compound & symmetry & theory & C33 [GPa] \\
\hline
V$_2$Au$_4$Ca & Cmcm & ML-r²SCAN & 156 \\
La$_3$N$_4$Ga$_4$ & Immm & ML-r²SCAN & 207 \\
Ni$_4$Ga$_3$InLaCa & P$\bar{4}$m2 & ML-r²SCAN & 111 \\
Sr$_5$GeS$_4$ & I4/m & ML-r2SCAN+rVV10 & 115 \\
dicalcium plumbide & Pm & ML-r²SCAN & 58 \\
Fe$_4$CaSi$_3$ & Pmn2$_1$ & ML-r²SCAN & 210 \\
Ca3Pd4Al7 & C2/m & ML-r²SCAN & 130 \\
BaRh2Au & R3m & ML-r²SCAN & 107 \\